formula	space group	case	method	remark	result
a-ZrO2/Zr3La interface	-	-	ML-DFT (r2SCAN)	a learned potential made the glass; this method failed a lab check	metal gate effective work function 3.61 eV
HfTi7W4O28	P21	temperature: 300	ML-DFT (r2SCAN)	-	isotopically pure average lattice thermal conductivity at 300 K (r2SCAN, BTE) 2.73 W/mK
amorphous Ta31Te52S17 (at.%)	-	-	ML-r²SCAN+rVV10	a learned potential made the glass	formation energy E_f -0.43 eV per atom
ZnBAsSe	R3m, rhombohedral	boron-on-zinc antisite	ML-hybrid DFT (HSE06)	further charges may be stable	(+/0) thermodynamic transition level above the valence band edge 1.46 eV
Bi2W3O10	C2/m, No. 12	-	ML-r²SCANh	-	enthalpy of formation -1.90 eV per atom
YCo4P12	Fm-3m, No. 225	-	ML-DFT (r2SCAN)	-	electron-phonon resistivity at 300 K 94 uOhm cm
ZnZrF6	P-31c, No. 163	at a temperature of 300 K	ML-r²SCAN+U	-	isotopically pure lattice thermal conductivity 2.08 W/mK
CsNaTiO3	C2/c	-	ML-DFT (r2SCAN)	-	εs 10.8
Cd2V2S7	C2/m, No. 12	(110) surface	an ML model of the study of adsorption in HSE06+D4 (starting from r²SCAN's structures)	-	hydrogen adsorption energy E_ads at the HSE06-D4 level -0.28 eV
Cs2YHoCo2O6	P2_1/c, No. 14	at a temperature of 300 K	ML-r²SCAN+rVV10	-	isotopically pure lattice thermal conductivity 2.28 W/mK
Ba2Y2Mg3Ge4Au12	P4/mmm	-	ML-DFT (r2SCAN)	-	bulk modulus K 81 GPa
FePd3	Pm-3m	neutral Fe vacancy, Fe-rich	ML-DFT (r2SCAN)	-	defect formation energy 1.51 eV